Learned estimates of DFT results (not calculations)

We ran ML-HSE06 on an Al-on-Cu substitution (Al_{Cu}) in Cu2AgPSe4 in I-42m, #121 (remark: further charges may be stable) and found that its trap level Et − Ev (+/0) is 0.90 eV.
When the Al7Ge2P7(11-20) surface in R3m, #160 is calculated with ML-r2SCAN+rVV10, the IP is 5.25 eV.
When a RhSb contact to β-Ga2O3(-201) is calculated with ML-r²SCAN, the interface energy E_int is 1.51 J/m2.
When Ba0.5Ca0.5HfO3/NaNbO3 on LSAT(001) is calculated with an ML model of a dielectric-dependent hybrid+SOC (remark: this method failed a lab check), the CBO (NaNbO3 − Ba0.5Ca0.5HfO3) is -2.32 eV.